Estimates from a network trained on simulations for materials that may not exist:

MoLaN2 (No. 194) / ML-DFT-r2SCAN / compression modulus: 204 GPa
Al0.9Sc0.1O1.5/monolayer WS2 insulator-semiconductor interface / ML-r²SCAN with hybrid band edges (remark: a learned potential made the glass; this method failed a lab check) / conduction band offset of the insulator with respect to the semiconductor: 1.93 eV